# Neural-network predictions for materials that may not exist

ML-RPBE gives AuPd2In3 (130) (Cmcm, No. 63) a ΔE_OH* (RPBE) of 0.21 eV.
ML-r²SCAN+rVV10 with HSE06 band edges predicts that InSe monolayer contacted by NiSi2(110) (remark: this method failed a lab check) has an n-type barrier height of 0.52 eV.
ML-r²SCAN with HSE06's shift predicts that SiTiSnZrOx glass (Si:Ti:Sn:Zr = 29:26:26:19) (remark: a learned potential made the glass; this method failed a lab check) has a predicted Tauc optical gap of 4.27 eV.
ML-r2SCAN predicts that the interface between crystalline RuTa and amorphous Al2O3 (remark: a learned potential made the glass; this method failed a lab check) has a WF_eff of 4.24 eV.
ML-r2SCAN predicts that La3C2 (R-3m) has a bulk modulus K of 37.3 GPa.
ML-r²SCAN+U gives BaCaFe2O5 (Pna21, No. 33) an effective hole mass of 2.76 mₑ.
ML-r2SCAN predicts that Ta2Zn9Co4Ni3Pd2 (Imm2, No. 44) has a plasma energy ħω_p of 2.62 eV.
ML-r2SCAN predicts that glassy tantalum-silicon (80 at.% Ta and 20 at.% Si) (remark: a learned potential made the glass; the modulus is about 15% above a fully relaxed glass's) has an E-modulus of 179 GPa.
ML-r2SCAN gives Y4Zr3Sc2C6Se3 (010) (Pc, No. 7) an electron work function of 3.49 eV.
an ML model of a dielectric-dependent hybrid + spin-orbit coupling gives the junction between BaGeO3 and Na0.5K0.5SbO3, strained to Ba0.5Pb0.5SnO3 (001) (remark: this method failed a lab check) a valence band lineup (BaGeO3 measured from K0.5Na0.5SbO3) of 0.53 eV.
ML-r2SCAN gives Rh2MnGe (111) (Fm-3m, No. 225) an electron work function of 4.15 eV.
ML-r²SCAN with HSE06's shift gives amorphous Ge25Se49Te26 (remark: a learned potential made the glass; this method failed a lab check) a predicted Tauc optical gap of 1.18 eV.
ML-r2SCAN gives NaBa3NbO6 (R-3c, No. 167) (remark: without LO-TO splitting) a highest-frequency Γ mode without LO–TO splitting of 664 1/cm.
ML-DD-RSH-CAM gives interstitial Te in RbGaTe2 (I-42d) (remark: further charges may be stable) a trap level Et − Ev (+/0) of 0.49 eV.
ML-HSE06 gives ZrCrSi (Pnma) a predicted band gap of 0.00 eV.
ML-rev-vdW-DF2 gives Sr6Mg13Sb13 (P-3, No. 147) a heat of formation of -0.70 eV atom⁻¹.
ML-r2SCAN predicts that LaMgSc4Pd4Pt (P-3) has a plasma energy ħω_p of 2.77 eV.
ML-r²SCAN+rVV10 predicts that two-layer BiTeO4(OH) (remark: this method failed a lab check) has a work of separation of 0.431 J/m².
ML-r2SCAN gives K5Ba5Ir6C6 (001) (P-1, No. 2) a specific surface energy of 0.23 J/m².
ML-HSE06 predicts that Al2SnS (I-42d, No. 122) has an ε_inf of 10.1.
ML-r2SCAN predicts that Mg4RuO6 (10-11) (R-3c, No. 167) has an E_vac − E_VBM of 3.68 eV.
ML-HSE06 + spin-orbit coupling predicts that the junction between AlP and GaP0.375As0.625, strained to InAs (001) (remark: this method failed a lab check) has a conduction band lineup (GaAs0.625P0.375 measured from AlP) of -0.03 eV.
ML-r2SCAN predicts that a neutral Ce vacancy in CeOF (P4/nmm) (Ce-rich) has a formation energy E_f of 6.19 eV.
ML-HSE06 + spin-orbit coupling predicts that the junction between Al0.25In0.75As and In0.5Al0.4375Ga0.0625As0.875Sb0.125, strained to In0.25Al0.75Sb (001) (remark: this method failed a lab check) has a conduction band lineup (In0.5Al0.4375Ga0.0625As0.875Sb0.125 measured from In0.75Al0.25As) of 0.22 eV.